Values estimated by a neural network for possibly hypothetical materials:

ML-DD-RSH-CAM run on TiBaO3 in R3m, rhombohedral, point defect K_Ba (remark: further charges may be stable) finished: transition level ε(0/-) measured from the VBM = 1.1 eV
ML-r2SCAN+rVV10 run on CaZnSe2 in P3m1 finished: me* = 0.19 mₑ